Learned estimates of DFT results for possibly hypothetical materials:

Compound; Space group; System; Method; Remark; Result
AlFe6Ge5; R-3m; (0001) surface; ML-RPBE; -; adsorption energy of NH2 by RPBE -0.12 eV
Mn4GeZn; P2; neutral Zn vacancy, Zn-rich; ML-r²SCAN; -; defect formation energy 1.21 eV
tetragonal La₂BC; #84; -; ML-r²SCAN; -; energy of formation -0.31 eV/atom
amorphous Sr36B32Si32 oxide; -; -; ML-r2SCAN+rVV10; a learned potential made the glass; Young's modulus 54 GPa
monoclinic ZrTi₈Se₄N₇; #15; -; ML-r²SCAN; -; energy of formation -1.67 eV/atom
orthorhombic lanthanum gold silicide (LaAuSi); #71; La–Si exchange defect, charge: 0; ML-r²SCAN; -; energy to exchange two nearby atoms 4.42 eV
triclinic C₄H₉NOS₂; #2; -; ML-r²SCAN; -; mean lattice thermal conductivity with one isotope of each element at 300 K by the Boltzmann equation in r2SCAN 1.38 W/(m K)
Mg3MoWSe9; P4mm; interstitial Mg; ML-DD-RSH-CAM; further charges may be stable; transition level above valence band (+1/0) 1.26 eV